Rough figures, taken from calculations and perturbed at random.

Using approximate HSE06, we find that the (+/0) CTL below the CBM for the Hf_Si–O_i complex in low quartz (SiO2) (remark: Hf_Si–O_i(+1) is lower with its parts further apart) is about 6.47 eV.
Using approximate HSE06, we find that the (0/-) CTL below the CBM for interstitial C next to interstitial H in diamond cubic Si (Fd-3m) is -0.05 eV.
Approximate HSE06 (-/2-) CTL below the CBM for the Be_Si–Sc_Si complex in 4H-SiC (remark: Be_Si–Sc_Si can rearrange into a lower defect): about 2.45 eV.
For S on Si's site next to interstitial C in diamond cubic Si (Fd-3m) (remark: S_Si–C_i(0) can rearrange into a lower defect; S_Si–C_i(0) has rearranged away from the named sites; S_Si–C_i can rearrange into a lower defect), the approximate HSE06 (+/0) CTL below the CBM is 1.1 eV.
For reference, the approximate HSE06 (-/2-) CTL below the CBM for a Mg_Hf center in monoclinic HfZrO4 (hafnium zirconium oxide) (Pc, alloy in an ordered configuration) is 4.26 eV.
With approximate HSE06, the (+/-) CTL below the CBM for the Ga_Al–Ge_Al complex in wurtzite AlN (P6_3mc) is 0.36 eV.
Question: For the B_Al–Zr_Al complex in wurtzite AlN, what is the (+/0) CTL below the CBM in approximate HSE06? Answer: about 1.39 eV.
